{"compound": "Pb3BeS4", "space_group": "R3m, no. 160", "method": "ML-r2SCAN", "mean κ_lat at room temperature with no phonon–isotope scattering (r2SCAN phonon BTE) [W/m-K]": 0.91}
{"compound": "Mg4MnS5", "space_group": "C2/m, no. 12", "system": "at T = 300 K", "method": "ML-r2SCAN", "lattice thermal conductivity κ_l in the absence of isotopic disorder [W/m-K]": 5.8}
{"compound": "ZnAl2O4 (zinc aluminate)", "space_group": "I-42d, no. 122", "system": "temperature: 300", "method": "ML-r2SCAN", "mean κ_lat at room temperature with no phonon–isotope scattering (r2SCAN phonon BTE) [W/m-K]": 18.9}
{"compound": "Ca3MgSn4As6P2", "space_group": "C2", "method": "ML-r2SCAN", "mean κ_lat at room temperature with no phonon–isotope scattering (r2SCAN phonon BTE) [W/m-K]": 0.99}
{"compound": "Li2Ge3O7", "space_group": "P21/m", "system": "at 300 K", "method": "ML-r2SCAN", "lattice thermal conductivity κ_l in the absence of isotopic disorder [W/m-K]": 6.1}
{"compound": "NdErAt3I3", "space_group": "P2, no. 3", "system": "at T = 300 K", "method": "ML-r²SCAN+rVV10", "lattice thermal conductivity κ_l in the absence of isotopic disorder [W/m-K]": 0.43}
{"compound": "Ba4Dy4AgCu2AuTe6Se6", "space_group": "Pm, no. 6", "method": "ML-r²SCAN+rVV10", "mean κ_lat at room temperature with no phonon–isotope scattering (r2SCAN phonon BTE) [W/m-K]": 0.67}
{"compound": "Li3GaZrO5", "space_group": "Pna2_1, no. 33", "system": "at T = 300 K", "method": "ML-r2SCAN", "lattice thermal conductivity κ_l in the absence of isotopic disorder [W/m-K]": 5.6}
{"compound": "Rb4Al3Ge3O12Cl", "space_group": "P-43n, no. 218", "system": "at T = 300 K", "method": "ML-r2SCAN", "lattice thermal conductivity κ_l in the absence of isotopic disorder [W/m-K]": 1.84}
{"compound": "BaPdTe", "space_group": "Pc, no. 7", "method": "ML-r2SCAN", "mean κ_lat at room temperature with no phonon–isotope scattering (r2SCAN phonon BTE) [W/m-K]": 0.77}
{"compound": "NdCrOS2", "space_group": "C2/m, no. 12", "system": "at T = 300 K", "method": "ML-r2SCAN", "lattice thermal conductivity κ_l in the absence of isotopic disorder [W/m-K]": 9.0}
{"compound": "Fr3OsH7", "space_group": "Fmm2, no. 42", "method": "ML-r²SCAN+rVV10", "mean κ_lat at room temperature with no phonon–isotope scattering (r2SCAN phonon BTE) [W/m-K]": 1.41}
{"compound": "SrHfV2O8", "space_group": "C2/m, no. 12", "system": "at T = 300 K", "method": "ML-r2SCAN", "lattice thermal conductivity κ_l in the absence of isotopic disorder [W/m-K]": 1.92}
{"compound": "Sr2N2S", "space_group": "C2/c, no. 15", "system": "at T = 300 K", "method": "ML-r2SCAN", "lattice thermal conductivity κ_l in the absence of isotopic disorder [W/m-K]": 3.16}
{"compound": "Na2SrCuV2O8", "space_group": "C2/c, no. 15", "system": "at T = 300 K", "method": "ML-r2SCAN", "lattice thermal conductivity κ_l in the absence of isotopic disorder [W/m-K]": 1.78}
{"compound": "CrFeF6", "space_group": "R-3, no. 148", "system": "at T = 300 K", "method": "ML-r²SCAN+U", "lattice thermal conductivity κ_l in the absence of isotopic disorder [W/m-K]": 10.3}
{"compound": "Li2CdBr4", "space_group": "Cmmm, no. 65", "system": "temperature: 300", "method": "ML-r²SCAN+D4", "mean κ_lat at room temperature with no phonon–isotope scattering (r2SCAN phonon BTE) [W/m-K]": 1.06}
{"compound": "Ge14Pt3Pb7O48", "space_group": "P-1, no. 2", "system": "temperature: 300", "method": "ML-r2SCAN", "mean κ_lat at room temperature with no phonon–isotope scattering (r2SCAN phonon BTE) [W/m-K]": 6.4}
{"compound": "BiBAs2O8", "space_group": "P2/c, no. 13", "method": "ML-r2SCAN", "mean κ_lat at room temperature with no phonon–isotope scattering (r2SCAN phonon BTE) [W/m-K]": 2.18}
{"compound": "NbSeBr3", "space_group": "C2, no. 5", "system": "at T = 300 K", "method": "ML-r²SCAN+rVV10", "lattice thermal conductivity κ_l in the absence of isotopic disorder [W/m-K]": 1.15}
{"compound": "CuSc2O4", "space_group": "P212121", "system": "at 300 K", "method": "ML-r²SCAN+U", "lattice thermal conductivity κ_l in the absence of isotopic disorder [W/m-K]": 5.5}
{"compound": "Cd2SbN3", "space_group": "P4_322, no. 95", "system": "at T = 300 K", "method": "ML-r2SCAN", "lattice thermal conductivity κ_l in the absence of isotopic disorder [W/m-K]": 9.6}
{"compound": "Ca3MgS4", "space_group": "I-42m, no. 121", "method": "ML-r2SCAN", "mean κ_lat at room temperature with no phonon–isotope scattering (r2SCAN phonon BTE) [W/m-K]": 8.3}
{"compound": "SrSc2O4 (strontium scandate)", "space_group": "Fd-3m, no. 227", "system": "at T = 300 K", "method": "ML-r2SCAN", "lattice thermal conductivity κ_l in the absence of isotopic disorder [W/m-K]": 7.5}